Machine-learning estimates, not calculations

monoclinic HfO2, arsenic dopant on an oxygen site adjacent to a copper interstitial defect by estimated HSE06 (remark: shallow levels aren't counted) -> (+/0) defect level above the top of the valence band 2.6 eV
tetragonal O2Zr (P42/nmc, tetragonal), interstitial palladium diffusion, tetragonal, 2+ charge state by ML-estimated r2SCAN -> migration barrier 2.23 eV